Machine-learning estimates for known or invented materials (not calculations):

ML-r2SCAN+rVV10 run on CuRhBr [R-3m] finished: L* = 71.2
ML-r²SCAN run on hexagonal TiNbIn [P6₃/mmc] finished: L* = 79.0
ML-r²SCAN run on monoclinic MnNbAl₃FeAg [C2/c] finished: L* = 77.6
ML-r²SCAN run on cubic TaRhAgZn [F4̄3m] finished: L* = 75.6
ML-r²SCAN run on tetragonal Yb₈Co₇Pd₇ [I4/mmm] finished: L* = 80.0
ML-r²SCAN run on triclinic PtZn₂ [P1̄] finished: L* = 79.7
ML-r²SCAN run on tetragonal La₂AlGa₈ [P4/mmm] finished: L* = 87.9
ML-r²SCAN run on TaFeMn2 [Pmma] finished: L* = 79.9